# Surrogate-model predictions for possibly hypothetical materials (not calculations)

| formula | space group | case | method | remark | result |
|---|---|---|---|---|---|
| Sr2Al6O11 | #58 | Cl at the O position, in the growth limit that most favours this defect | ML-r2SCAN with HSE06 band edges | further charges may be stable | midgap formation energy 1.4 eV |
| C14H16MnN2O6 | #14 | N-on-Mn antisite defect, in the growth limit that most favours this defect | ML-r2SCAN with HSE06 band edges | further charges may be stable | midgap formation energy 2.4 eV |
| AgCd2AlTe4 | #121 | N at the Te position, in the growth limit that most favours this defect | ML-r2SCAN+rVV10 with HSE06 band edges | further charges may be stable | midgap formation energy 3.7 eV |
| AgInSi2O6 | C2/c | C on O's site | an ML model of the study of a defect (r2SCAN, against HSE06's band edges, with one trapped carrier's self-interaction removed) | further charges may be stable | formation energy of the defect with the Fermi level at mid-gap, under growth conditions that favour it 7.1 eV |
| Zn2SiO4 phase II | - | interstitial H | an ML model of the study of a defect (r2SCAN, against HSE06's band edges) | further charges may be stable | formation energy of the defect with the Fermi level at mid-gap, under growth conditions that favour it 0.5 eV |
| KYTe2 | #166 | native K interstitial, in the growth limit that most favours this defect | ML-r2SCAN+rVV10 with HSE06 band edges | further charges may be stable | midgap formation energy 0.9 eV |
| Cu2AlBS4 | #82 | Be at the B position, in the growth limit that most favours this defect | ML-r2SCAN with HSE06 band edges | further charges may be stable | midgap formation energy -0.4 eV |
| ZnCd3Te4 | I-42m | Te vacancy, in the growth that favours it most | ML-r2SCAN+rVV10 with HSE06 band edges | further charges may be stable | midgap formation energy 1.8 eV |
| Y2O3 | C2/m | interstitial Li, in the growth that favours it most | ML-r2SCAN with HSE06 band edges | further charges may be stable | midgap formation energy -0.6 eV |
| MgSnN2 | I-42d | interstitial Ni, in the growth that favours it most | ML-r2SCAN with HSE06 band edges | further charges may be stable | midgap formation energy 2.7 eV |
| AgHg2AlSe4 | #121 | Hg-on-Ag antisite defect, in the growth limit that most favours this defect | ML-r2SCAN with HSE06 band edges | further charges may be stable | midgap formation energy -0.3 eV |
| InSiTe | #166 | Hf at the Te position, in the growth limit that most favours this defect | ML-r2SCAN+rVV10 with HSE06 band edges | further charges may be stable | midgap formation energy 3.5 eV |